Calculated results with some random noise added

When a nearest-neighbor F<sub>O</sub>–Sr<sub>Hf</sub> pair in ferroelectric orthorhombic hafnium oxide is calculated with approximate HSE06, the pair binding energy (Fermi energy at mid-gap, positive = bound) is 0.92 eV.

We ran approximate HSE06 on a nearest-neighbor C<sub>Si</sub>–Va<sub>Si</sub> pair in β-silicon nitride (remark: the host may rearrange around C_Si–v_Si(-2); C_Si–v_Si can rearrange into a lower defect; v_Si can rearrange into a lower defect) and found that its pair binding energy (C<sub>Si</sub>[0] + Va<sub>Si</sub>[2-] -> (C<sub>Si</sub>-Va<sub>Si</sub>)[2-], positive = bound) is 1.09 eV.

When As on N's site next to Be on Ga's site in wurtzite GaN (P63mc) is calculated with approximate HSE06 (remark: As_N–Be_Ga can rearrange into a lower defect), the pair binding energy (neutral defects, positive = bound) is 1.61 eV.

When a nearest-neighbor B<sub>Si</sub>–Be<sub>Si</sub> pair in 4H-silicon carbide is calculated with approximate HSE06, the pair binding energy (B<sub>Si</sub>[1-] + Be<sub>Si</sub>[1-] -> (B<sub>Si</sub>-Be<sub>Si</sub>)[2-], positive = bound) is 0.04 eV.

We ran approximate HSE06 on a nearest-neighbor Mg<sub>Hf</sub>–Va<sub>O</sub> pair in monoclinic HZO (Pc, monoclinic) (ordered alloy structure) and found that its pair binding energy (Mg<sub>Hf</sub>[2-] + Va<sub>O</sub>[2-] -> (Mg<sub>Hf</sub>-Va<sub>O</sub>)[4-], positive = bound) is -0.65 eV.

When Be on Ga's site next to interstitial Li in β-Ga2O3 (C2/m) is calculated with approximate HSE06, the pair binding energy (neutral defects, positive = bound) is 4.05 eV.